Estimates, from a fitted model

# ML-estimated T_m [kelvins]
PbI4 is 518
MgInRu2 is 1568
LiScSe2 is 1605
Ce2AgPd2 is 1208
Al4Mn4GaN7Br2 is 1834
GeSO is 1080
Ga2Pd is 976
H5Nb is 481
AgGaS is 1000
SNi4Zn is 1305
FeCl5 is 334
Na4Pd3F12 is 849
GaIO is 1089
NI3 is 306
K9Ta3SnS14 is 1124
PtF3 is 709
F3N is 76.7
CsIn4 is 707
YbIn2 is 1262
OsBr3 is 644
Rb3PrF6 is 1267
Yb2MnNiO6 is 1868
ScFe3F12 is 1025
YPd is 1695
As4Os is 1405
Li6BeW6O22 is 1093
HfP2O7 is 1864
Gd6OsBi2 is 1557
Br3OAs is 334
F5W is 501
NdK2CoBr7 is 810
OsS4 is 843